# Learned estimates of DFT results for real and hypothetical materials (not first-principles results)

MgCrFe2Re (I4/mmm) | ML-r2SCAN meta-GGA | energy of formation: 0.25 eV per atom
tetragonal osmium rhenium fluoride OsRe₂F₉ (I4₁/amd) | ML-r2SCAN+rVV10 | energy of formation: -1.87 eV per atom